# A fitted model's guesses for possibly hypothetical materials (not calculations)

| Formula | Symmetry | Method | P-wave velocity V<sub>P</sub> [km s⁻¹] |
|---|---|---|---|
| La<sub>2</sub>FeIrC | P4/mmm, tetragonal | ML-r2SCAN | 4.18 |
| Mg<sub>5</sub>Cu<sub>4</sub>Sn | P4/mmm, tetragonal | ML-r2SCAN | 4.52 |
| SrPt2Al2 | P4/nmm | ML-r2SCAN | 3.91 |
| YI<sub>3</sub> (yttrium(III) iodide) | Cmcm, orthorhombic | ML-r²SCAN+rVV10 | 2.41 |
| BaNi<sub>2</sub>Bi<sub>9</sub>Pd<sub>42</sub> | P6/mmm, hexagonal | ML-r2SCAN | 4.06 |
| Sc4GeC2Al | P-6m2 | ML-r2SCAN | 7.29 |
| La4Ti3Ga | P4/mmm | ML-r2SCAN | 3.66 |
| Ba<sub>5</sub>Fe<sub>6</sub>Si<sub>3</sub>Ge<sub>4</sub> | C2/m, monoclinic | ML-r2SCAN | 3.71 |
| Sr<sub>3</sub>AlSb<sub>2</sub>O<sub>9</sub> | P-3m1, trigonal | ML-r2SCAN | 7.05 |
| Sc5In7BiRh5 | I-4m2 | ML-r²SCAN+rVV10 | 4.29 |
| Ti<sub>4</sub>ZnAlN<sub>2</sub> | P-6m2, hexagonal | ML-r2SCAN | 7.96 |
| RbYO<sub>2</sub> | R-3m, rhombohedral | ML-r2SCAN | 5.62 |
| BaMgSn<sub>2</sub>Se<sub>4</sub> | P2/m, monoclinic | ML-r²SCAN+rVV10 | 3.98 |
| Sr<sub>6</sub>FeAs<sub>3</sub>Rh<sub>14</sub> | P31m, trigonal | ML-r2SCAN | 4.54 |
| Ho<sub>2</sub>CTe | R-3m, rhombohedral | ML-r2SCAN | 4.48 |
| Y<sub>3</sub>SnC | P-4m2, tetragonal | ML-r2SCAN | 5.32 |